# Neural-network predictions for known or invented materials (not simulated directly)

hexagonal AlN(11-20) with a cubic ZnSe(110) overlayer by ML-r²SCAN+rVV10 (remark: this method failed a lab check) → interfacial work of separation 0.76 J/m2
Cmcm ZrSi2(010) on I41md NbP(001) by ML-r²SCAN+rVV10 (remark: this method failed a lab check) → interfacial work of separation 4.53 J/m2
cubic TiN(100) with a cubic Yb(100) overlayer by ML-r²SCAN+rVV10 (remark: this method failed a lab check) → interfacial work of separation 1.55 J/m2
Pmmn Cu3Sn(100) on Fd-3m LaRh2(100) by ML-r²SCAN+rVV10 (remark: this method failed a lab check) → interfacial work of separation 2.83 J/m2